Values estimated by a neural network for materials that may not exist:

ML-r²SCAN with HSE06 band edges predicts that EuSi2 on InP(110) (remark: this method failed a lab check) has an electron barrier of 0.24 eV.